| crystal | space group | functional | shear modulus [GPa] |
|---|---|---|---|
| Bi2Mg9Te6 | I213 | ML-r2SCAN+rVV10 | 14.0 |